Approximate values from a learned model for materials that may not exist.

Crystal; Space group; Case; Method; Remark; Result
amorphous Si2Ta2O9 deposited on single-layer molybdenum diselenide; -; -; ML-r²SCAN with hybrid band edges; "a learned potential made the glass; this method failed a lab check"; conduction band discontinuity (insulator relative to the semiconductor) 0.94 eV
VNi3 on beryllium telluride (110); -; -; ML-DFT (r2SCAN); -; interface energy 1.30 J m-2
LaSc3S6; P21/m; -; ML-DFT (r2SCAN); -; electron band mass 0.86 mₑ
Si0.75Ge0.21875Sn0.03125–rhodium heterointerface on Si(001); -; -; ML-HSE06+SOC; this method failed a lab check; Ec(second layer) - Ec(first layer) 0.09 eV
hexagonal Nb4AlC3(0001)/cubic beryllium sulfide (110); -; -; ML-r²SCAN+rVV10 with HSE06 band edges; this method failed a lab check; n-type Schottky barrier height 1.16 eV
CaVO3F; Pnma; -; ML-r²SCAN+rVV10; -; electron band mass 3.7 mₑ
Si27.3Zr6.8O61.3N4.6 glass; -; -; ML-r²SCAN+rVV10; a learned potential made the glass; energy of formation ΔEf -2.92 eV/atom
Sr3CaV4O14; Cmc21; single Sr ↔ V site swap, charge: 0; ML-DFT (r2SCAN); -; energy cost of swapping two nearby atoms 4.16 eV
Rb3Mg2NpS6; C2/m; -; ML-r²SCAN+rVV10; -; E_form -1.60 eV/atom
MoCrB3; Cmcm; (010) surface; ML-DFT (r2SCAN); -; workfunction 4.46 eV
lanthanum(001)/molybdenum trioxide (100); -; -; ML-r²SCAN+rVV10 with HSE06 band edges; -; n-type Schottky barrier height 0.40 eV
LaTaOSb2; Pna21; -; ML-DFT (r2SCAN); -; predicted band gap 0.00 eV
a-SiO2/a-HfO2 heterostructure with a ternary oxide interlayer of 75 cation% Gd and 25 cation% Na; -; -; ML-DFT (r2SCAN); "a learned potential made the glass; this method failed a lab check; the HfO2 is largely crystalline"; shift in threshold voltage -0.849 V
(0001)-oriented CaGe2N2 surface; R3m; -; ML-r²SCAN+rVV10; -; E_surf 0.65 J m-2
Rb3Ba2US6; C2/m; -; ML-G0W0 with spin-orbit coupling; -; predicted band gap 3.04 eV
Sr4As2FI; R-3m; -; ML-DFT (r2SCAN); -; electron band mass 0.42 mₑ
fcc Ag; -; nitrogen dissolved at low concentration; ML-DFT (r2SCAN); -; solution energy referenced to the solute's elemental chemical potential 2.74 eV
(331)-oriented YHf2Sn surface; Fm-3m; -; ML-DFT (r2SCAN); -; E_surf 1.17 J m-2
MgSe/AlAs0.8125P0.1875 on In0.4375Ga0.5625As(001); -; -; ML-HSE06+SOC; this method failed a lab check; Ec(second layer) - Ec(first layer) -0.35 eV
InCNbO6; Cmcm; -; ML-DFT (r2SCAN); -; ε_inf 4.14
GaSbTe glass (atomic ratio Ga:Sb:Te = 24:29:47); -; -; ML-r²SCAN with HSE06's shift; "a learned potential made the glass; this method failed a lab check"; predicted optical band gap (Tauc) 0.63 eV
C2H4CdCl2N4; P21/c; -; ML-r²SCAN+rVV10; -; effective mass (holes) 4.5 mₑ
(100)-oriented Ni2PtSi2 surface; P4/mbm; -; ML-DFT (r2SCAN); -; workfunction 4.87 eV
lithium on 6H-SiC(000-1); -; -; ML-r²SCAN with HSE06 band edges; this method failed a lab check; n-type Schottky barrier height 2.11 eV